{"formula": "amorphous niobium magnesium germanium tantalum oxide (Mg/(Nb+Mg+Ge+Ta) = 0.25, Ge/(Nb+Mg+Ge+Ta) = 0.19, Ta/(Nb+Mg+Ge+Ta) = 0.19)", "xc": "ML-r2SCAN with HSE06's shift", "remark": "a learned potential made the glass; this method failed a lab check", "predicted E_Tauc [eV]": 4.48}